Surrogate-model predictions

| formula | functional | remark | work of separation W_sep [J/m²] |
|---|---|---|---|
| hexagonal Zr5Al3C(0001) on top of AlB2-type YSi2(11-20) | surrogate r²SCAN+rVV10 | - | 3.05 |
| Im-3m Mo(110) on I4/mcm Zr2Si(101) | surrogate r²SCAN+rVV10 | - | 4.38 |
| α-Al(110) on top of orthorhombic YFeO3(001) | surrogate r²SCAN+rVV10 | this method failed a lab check: work of separation | 2.34 |
| P63/mmc Ru(0001) on P-3m1 Ba3MgNb2O9(11-20) | surrogate r²SCAN+rVV10 | this method failed a lab check: work of separation | 1.47 |
| P3221 SiO2(10-11) on Aea2 Si2CN4(100) | surrogate r²SCAN+rVV10 | - | 3.27 |
| cubic ZrRh3(100) on top of tetragonal Cu2ZnGeSe4(001) | surrogate r²SCAN+rVV10 | this method failed a lab check: work of separation | 2.42 |
| tetragonal FePt(101) on top of cubic BP(100) | surrogate r²SCAN+rVV10 | this method failed a lab check: work of separation | 3.2 |
| KCl(001) with an Al3Sc(111) overlayer | surrogate r²SCAN+rVV10 | this method failed a lab check: a work of adhesion's change between two substrates | 0.31 |
| I4/mmm Mn2Au(001) on Fd-3m HfW2(110) | surrogate r²SCAN+rVV10 | - | 4.61 |
| Fd-3m Fe3O4(100) on P-6m2 ZrTe(10-10) | surrogate r²SCAN+rVV10 | - | 0.76 |
| cubic LaPb3(100) on top of cubic Sc3InN(110) | surrogate r²SCAN+rVV10 | - | 1.62 |
| F-43m YPtSb(100) on P4/nmm BaHBr(001) | surrogate r²SCAN+rVV10 | - | 0.8 |